These calculated values have been blurred a little, so none is exact.

For reference, the approximate r²SCAN lowest energy found relative to the nearest-neighbour configuration for defects 4.65 Å apart in charge state +2 for Al on Sc's site next to a vacancy of O in cubic Sc2O3 (Ia-3) is 0.6 eV.
Going by approximate HSE, the E(solute at interface) − E(solute in bulk Si0.75Ge0.25) for a substitutional Bi impurity (Ge or Si site) at the Si0.75Ge0.25-on-Si(110) interface (impurity sheet density 1.19×10¹⁴ cm⁻²) (remark: the alloy is an ordered stand-in) should be about 0.0 eV.
Within the approximate HSE approximation, the barrier to migration along the (0 0 1) plane for Fe migration by the interstitial mechanism in WS2 (P63/mmc, bulk 2H, charge 0, unpaired electrons: 2) takes the value 0.49 eV.
Checked the approximate HSE E_b for neutral pair from neutral constituents (positive means attraction) for carbon substituting for nitrogen complexed with germanium substituting for gallium in GaN and got 3.2 eV.
This section concerns nitrogen substituting for oxygen complexed with an interstitial fluorine atom in m-ZrO2 (remark: N_O–F_i(0) can rearrange into a lower defect; N_O–F_i can rearrange into a lower defect; the host may rearrange around F_i(0); F_i can rearrange into a lower defect), whose E_b for neutral pair from neutral constituents (positive means attraction) in approximate HSE is about 1.8 eV.
For Ga on Ge's site next to interstitial H in diamond-cubic Ge (Fd-3m), the E_b for Fermi energy at mid-gap (positive means attraction) at the approximate HSE level of theory is about 0.95 eV.
Q: What is the approximate HSE migration barrier for 3D percolation for interstitial cobalt (Co_i) diffusion in ordered zinc-blende SiGe (#216, q=+1, unpaired electrons: 2)? A: 0.5 eV.
Approximate r²SCAN migration barrier for 3D percolation for migration of the In_Rh–V_Rh pair in Rh: about 2.3 eV.
Turning to migration of the Au_Ta–V_Ta pair in bcc Ta (#229), the approximate r²SCAN single-vacancy formation energy amounts to 2.94 eV.
